# ML estimates for known or invented materials (not calculations)

compound & symmetry & theory & remark & result \\
\hline
AgGaYb & P$\bar{6}$2m, #189 & ML-r2SCAN & - & imaginary permittivity ε″ at 633 nm 16.0 \\
YMnPdB2 & I-4m2 & ML-r2SCAN & - & R(650 nm) 52.9 % \\
Ce$_2$K$_3$Se$_6$Tl & C2/m, #12 & ML-HSE06 & - & estimated min. direct gap (incl. SOC) 1.09 eV \\
In$_3$O$_8$Rb$_3$Rh & R$\bar{3}$m, #166 & ML-r2SCAN & - & hole effective mass along [001] 12.9 m_0 \\
MgRh$_2$Si & Cmcm, #63 & ML-r2SCAN & - & imaginary part of the interband dielectric function at 3 eV 10.6 \\
Ag$_2$Ba$_2$HfTe$_5$ & C2/m, #12 & ML-r2SCAN+rVV10 & - & vibrational free energy at 200 K -27.6 meV/atom \\
chalcopyrite AlCuTe$_2$ & - & ML-r2SCAN+rVV10 & - & vibrational free energy at 298 K -32 meV/atom \\
Cr$_3$Na$_3$S$_8$Zr & R$\bar{3}$m, #166 & ML-r2SCAN & - & effective mass of electrons in the (001) plane 0.73 m_0 \\
V$_2$GaC(0001) [P6$_3$/mmc] on CdF$_2$(110) [Fm$\bar{3}$m], coincidence cell 3 & - & ML-r2SCAN+rVV10 & - & minimum atom–atom distance between film and substrate 1.97 angstrom \\
Ca3CdPtO6 & R-3c & ML-r2SCAN & - & hole-polaron mass m$_{pol}$ 4.8 m_0 \\
Pm-3m MgPd(110) on Fm-3m Li2O(111) & - & ML-r2SCAN+rVV10 with HSE06 band edges & this method failed a lab check & p-type barrier height 2.81 eV \\
NiSi$_3$Y$_2$ & Fmmm, #69 & ML-r2SCAN & - & elastic stiffness C44 72.1 GPa \\
La2ErMoO6 & P21/c & ML-r2SCAN+U and HSE06 & - & α$_e$ 18.3 Å³ per formula unit \\
CuNiPd$_4$ & P4mm, #99 & ML-r2SCAN & - & Pugh ratio (K/G) 2.87 \\
CdPtRb$_2$ & Cmcm, #63 & ML-r2SCAN & - & density ρ 5.51 g/cc \\
CoGe$_2$Ho & Cmcm, #63 & ML-r2SCAN & - & elastic stiffness C33 191 GPa \\